Estimates, from a fitted model

Columns: ML-estimated electrical resistivity [μΩ cm]; ML-estimated heat of formation [eV/atom]; ML-estimated highest phonon frequency [cm-1]
SmAu2Sn: 38.4, -0.74, 140
PdC: 43.1, 0.23, 1075
CuC6 (P6/mmm): 13.1, 0.33, 1786
InNiAsO: 321, -0.81, 478
HfZrNbPtC4: 117, -0.64, 796
CsEuAs2Os2: 214, -0.50, 290
In2Mn: 92, -0.08, 195
SrP2Pt2: 46.6, -0.91, 398
Ti3As: 178, -0.71, 353
DyAu3B: 39.1, -0.52, 472
EuGeSb: 218, -0.78, 204
TlCo3O: 110, -0.35, 416
ZrScTaCrC4: 119, -0.72, 742
CaV2Al9: 66, -0.26, 391
Ce3In0.9Hf0.1C0.934N0.025: 177, -0.52, 346
LaEr2Al3: 84, -0.47, 294
Sr2Pd2Sn: 44.5, -0.76, 167
Pt0.94Ru0.06 (Fm-3m, no. 225): 17.6, 0.06, 200
Sm0.97Yb0.03: 115, -0.03, 124
InPtRh: 48.6, -0.44, 214
SrTi0.31V0.69O3 (Pm-3m, no. 221): 166, -3.11, 715
Hf0.98Gd0.02H2: 42.6, -0.50, 1451
CeAgSi3: 68, -0.46, 409
Mg2AlC (P63/mmc, no. 194): 41.1, -0.10, 547